ML-r²SCAN+rVV10 gives SnO2(100) (P4_2/mnm) covered by YbHg(100) (Pm-3m) a potential step due to the interface dipole of -2.8 eV. ML-r²SCAN+rVV10 predicts that Si3N4(10-10) (P31c) covered by Ti2GaC(0001) (P6_3/mmc) has a potential step due to the interface dipole of 0.1 eV. ML-r²SCAN+rVV10 predicts that CuGaSe2(110) (I-42d) covered by Ti2AlN(0001) (P6_3/mmc) has a potential step due to the interface dipole of 0.5 eV. ML-r²SCAN+rVV10 predicts that Ba3In2O6(001) (I4/mmm) covered by Rb2O(111) (Fm-3m) has a potential step due to the interface dipole of -1.3 eV. ML-r²SCAN+rVV10 gives CaNb2O6(010) (Pbcn) covered by Sb2Te3(0001) (R-3m) a potential step due to the interface dipole of -0.3 eV. ML-r²SCAN+rVV10 gives CaZn2P2(10-11) (P-3m1) covered by AlP(110) (F-43m) a potential step due to the interface dipole of 1.0 eV. ML-r²SCAN+rVV10 predicts that AgAlS2(101) (I-42d) covered by InSe(0001) (R3m) has a potential step due to the interface dipole of -0.4 eV. ML-r²SCAN+rVV10 gives GaSb(110) (F-43m) covered by SrIn2O4(001) (Pnma), fit 3 a potential step due to the interface dipole of -0.7 eV. ML-r²SCAN+rVV10 gives Pnma PdSi(101) on Pmn21 Cu2MgSiS4(010) a potential step due to the interface dipole of 0.3 eV. ML-r²SCAN+rVV10 predicts that MoTe2(0001) (P6_3/mmc) covered by PdCoO2(01-15) (R-3m) has a potential step due to the interface dipole of 0.4 eV. ML-r²SCAN+rVV10 predicts that SnS(100) (Pnma) covered by TiSi(210) (Pnma) has a potential step due to the interface dipole of 0.4 eV. ML-r²SCAN+rVV10 predicts that CsF(100) (Fm-3m) covered by LiZnP(110) (F-43m) has a potential step due to the interface dipole of 2.8 eV. ML-r²SCAN+rVV10 gives MoS2(0001) (R3m) covered by Ba2CaWO6(101) (I4/m) a potential step due to the interface dipole of -1.1 eV. ML-r²SCAN+rVV10 predicts that Pbcn AlTaO4(010) on F-43m BeS(110) has a potential step due to the interface dipole of -1.4 eV. ML-r²SCAN+rVV10 predicts that LiC(112) (Immm) covered by ZnFe2O4(110) (Fd-3m) has a potential step due to the interface dipole of 1.2 eV. ML-r²SCAN+rVV10 predicts that Mg2Ge(110) (Fm-3m) covered by V2MoO8(010) (Cmm2) has a potential step due to the interface dipole of 2.5 eV.